Output of a DFT surrogate for real and hypothetical materials (not first-principles results)

Calculations on BaAg6Hg3As2O12 in No. 2 with ML-r2SCANh yield an E_f of -0.86 eV atom⁻¹.

Calculations on CuPd(110)/LaGaO3(100) (orthorhombic perovskite structure) with ML-r2SCAN+rVV10 (remark: this method failed a lab check) yield a work of separation of 1.40 J/m2.

Calculations on Be3Cr2O4 in No. 115 with ML-r²SCAN yield an estimated E_gap of 0.00 eV.

With ML-r²SCAN, we obtain for amorphous SiO2 with a Tc3Ir metal gate (remark: a learned potential made the glass; this method failed a lab check) an effective work function of 4.33 eV.

Calculations on a Ba2InGa3(013) slab in No. 69 with ML-r²SCAN yield an E_vac − EF of 3.06 eV.

Calculations on Mg2GeTeO6 in No. 8 with ML-r²SCAN (remark: without LO-TO splitting) yield a highest phonon wavenumber at q = 0 (without LO–TO splitting) of 797 cm^-1.

With ML-r²SCAN, we obtain for a MgEr/SiGe(001) Schottky contact an interface energy of -1.16 J/m2.

Calculations on a neutral Se vacancy in Cs2Cd5SnSe8 in C2/c (Se-rich) with ML-r²SCAN yield an E_form of 1.31 eV.

Calculations on ZrO2(101) (P4_2/nmc)/ZnSnP2(110) (I-42d) with ML-r2SCAN+rVV10 with HSE06 band edges yield a valence band offset ΔEv (positive if lower in the substrate) of -3.23 eV.

Calculations on amorphous Si0.5Y0.43Ti0.07O1.365N0.28 with ML-r²SCAN (remark: a learned potential made the glass) yield a per-atom formation energy of -2.98 eV atom⁻¹.

With an ML model of a dielectric-dependent hybrid + spin-orbit coupling, we obtain for the SrZr0.25Ge0.75O3–LaAl0.25Sc0.75O3 heterointerface (substrate: BaTiO3(001)) (remark: this method failed a lab check) a valence band offset ΔEv (positive if lower in the second layer) of -0.02 eV.

With ML-r2SCAN+rVV10, we obtain for 1L-GeSe on a Td-MoTe2 electrode a work of adhesion W_adh for rigid separation of 0.34 J/m2.